Formula & Functional & VBM of LaOS relative to CaO [eV] \\
\hline
orthorhombic LaOS (201)/cubic CaO (100) & ML-r²SCAN+rVV10 with HSE06 band edges & 1.3 \\